# A fitted model's guesses for materials that may not exist (not calculations)

With ML-r2SCAN meta-GGA, we obtain for the (110) surface of Mn12Si3S8 in Fm-3m a surface energy σ of 0.71 J/m2. With ML-r²SCAN+U, we obtain for CaKO8ReW in #82 an elastic shear modulus of 22.6 GPa. Calculations on the (011) surface of CsWO2F3 in Imma with ML-r2SCAN meta-GGA yield an ionization energy of 6.94 eV. With ML-r²SCAN+rVV10 with HSE06 band edges, we obtain for the Ca-terminated orthorhombic perovskite-type CaTiO3(010)–Cu3Au(111) interface a barrier height Φ_Bn of 1.29 eV. With ML-HSE06 hybrid DFT, we obtain for amorphous La–Si–Al–O–N (22.8 at.% La, 12 at.% Si, 5.2 at.% Al, 48 at.% O and 12 at.% N) (remark: a learned potential made the glass) a predicted band gap including tail states of 4.22 eV. With ML-r²SCAN+rVV10, we obtain for Pt2Si3(0001) on a CdGeAs2(110) substrate (remark: this method failed a lab check) a W_sep of 1.59 J/m2. With ML-r²SCAN+rVV10 on a learned potential's paths, we obtain for V_S migration in As3InMo3S12W in #162 (ion charge: -2, path: the easiest) a migration barrier of 1.21 eV. Calculations on Ag6AuIr in #123 with ML-r2SCAN meta-GGA yield a formation energy per atom of 0.11 eV/atom. With ML-r2SCAN meta-GGA, we obtain for AsHg2O7V in #8 a m_h* of 1.89 m_0. With ML-r2SCAN meta-GGA, we obtain for Ir7Nb6 in #166 an elastic shear modulus of 127 GPa. With ML-HSE06+SOC, we obtain for the junction between In0.375Ga0.625As and AlAs, pseudomorphic on InP(001) (remark: this method failed a lab check) a CBO (second layer relative to the first layer) of 0.60 eV. Calculations on the (001) surface of Ag2Ga2TeSe3 in C2 with ML-r²SCAN+rVV10 yield a surface energy σ of 0.47 J/m2. Calculations on P63/mmc Ti(10-10) on F-43m Li2AgSb(110) with ML-r²SCAN+rVV10 with HSE06 band edges (remark: this method failed a lab check) yield a barrier height Φ_Bn of 0.73 eV. With ML-r2SCAN meta-GGA, we obtain for Mg2Sn2B6As7P3 in R3m a low-frequency dielectric constant of 12.7. With ML-r2SCAN meta-GGA, we obtain for CoDy5Sb2 in #62 (remark: 4f levels left out) a predicted band-gap energy of 0.00 eV. With ML-r2SCAN meta-GGA, we obtain for Al9LaMg2 in #166 a compression modulus of 72 GPa. Calculations on As_Ge in germanium disulfide (GeS2) in #142 with ML-r²SCAN+rVV10 with HSE06 band edges (remark: further charges may be stable) yield a (+/0) donor level above the valence band of 1.74 eV. Calculations on V_Si in OSiTe in #187 with ML-r²SCAN+rVV10 with HSE06 band edges (remark: further charges may be stable) yield a (0/-) acceptor level above the valence band of 0.45 eV. Calculations on amorphous SiAsTeS (atomic ratio Si:As:Te:S = 10:22:45:23) with ML-r2SCAN meta-GGA (remark: a learned potential made the glass) yield an ε_s of 16.4. Calculations on Br9HgIn2Rb2Sc in #152 with ML-r²SCAN and r²SCAN+rVV10 yield a low-frequency dielectric constant of 13.1. With ML-r²SCAN with HSE06's shift, we obtain for amorphous P–Zn–O (26.1 at.% P, 4.3 at.% Zn and 69.6 at.% O) (remark: a learned potential made the glass; this method failed a lab check) a predicted optical band gap (Tauc) of 6.75 eV. Calculations on an isolated Al solute atom in manganese (Mn) in #217 with ML-r2SCAN meta-GGA yield a heat of solution ΔH_sol from the pure element of -0.81 eV. With ML-HSE06+SOC, we obtain for Be2SiC2 in Ibca a m_h* of 0.59 m_0. Calculations on MgMnN in #166 with ML-r2SCAN meta-GGA yield a formation energy per atom of -0.57 eV/atom. With ML-r²SCAN+rVV10, we obtain for amorphous Y–Hf–O (31.7 at.% Y, 6.9 at.% Hf and 61.4 at.% O) (remark: a learned potential made the glass) an energy of formation from the elements of -3.77 eV/atom. Calculations on amorphous Ta52Si34Zr14 oxide with ML-r²SCAN with HSE06's shift (remark: a learned potential made the glass; this method failed a lab check) yield a predicted optical band gap (Tauc) of 4.99 eV. With ML-r2SCAN meta-GGA, we obtain for a (0 1 1)-oriented surface of hafnium digermanide (HfGe2) in #59 an O adsorption energy (r2SCAN) of -1.18 eV. With ML-r2SCAN meta-GGA, we obtain for copper containing dissolved rhenium at 500 kelvin a Gibbs energy of GB segregation of -0.26 eV. Calculations on O3SbY4 in #221 with ML-r2SCAN meta-GGA yield a resistivity ρ at 300 K of 54 μΩ cm. With ML-HSE06+SOC, we obtain for the junction between In0.8125Al0.1875P and In0.625Ga0.375P, pseudomorphic on AlAs0.875Sb0.125(110) (remark: this method failed a lab check) a VBO (first layer relative to the second layer) of -0.05 eV. With ML-r2SCAN meta-GGA, we obtain for Au2Sn2SrZn2 in #26 a plasma energy of 4.13 eV. With ML-r²SCAN with HSE06 band edges, we obtain for V_F in plutonium pentafluoride (PuF5) in #87 (in the growth that favours it most) (remark: further charges may be stable) a formation energy (E_F = E_g/2) of 0.06 eV.